Estimates, from a fitted model

For each compound: ML-estimated energy gap [eV]; ML-estimated heat conductivity [W/(m K)]; ML-estimated mean atomic volume [Å³/atom]
Cs2NdBr5 5.1 0.433 38
AuI4Rb 1.3 0.438 41
Ge0.33Pb0.67Se 0.39 0.70 27
C6FeIn3N6 4.0 3.43 17.9
Ce2Cl2O7 3.8 2.80 15.8
SnZr0.8Ti0.2Se3 0.9 0.85 26
Bi0.7Dy0.3VO4 2.6 1.58 13.8
AsEu0.02La0.98OZn 1.5 2.81 19.0
K0.6Na0.4PrS2 3.3 2.18 26
GaTl2AlSe4 1.7 0.56 26
Cd4Ga3GdO10 3.1 3.11 13.2
Tl6TeSe0.24S11.76 1.7 0.454 27
Cs0.4K0.6Cr3Br7 2.2 0.74 29
Bi3BCrO9 2.1 1.23 14.0
Ga2HfTe5 0.64 1.18 30
P4322 H18O9Rb2Se 4.6 1.11 10.5